Machine-learning estimates, not calculations

ML-r²SCAN+rVV10 predicts that cubic KMgF₃(110)/tetragonal BaO₂(001) has a work of separation W_sep of 0.5 J/m2.